Estimates, from a fitted model

Each compound, then its ML-estimated characteristic Debye temperature [K]
Pr2NiAs3 = 276
Bi<sub>2</sub>Al<sub>3</sub>S<sub>2</sub> = 192
GdOsAs3 = 293
ZrIr2Si2 = 337
YRh3B2 = 524
ordered In<sub>2</sub>Cu<sub>7</sub>Te<sub>3.5</sub>S<sub>6.5</sub>As<sub>2</sub> = 243
Lu0.96Yb0.04VO4 = 408
TiNbPW (Im-3m, no. 229) = 422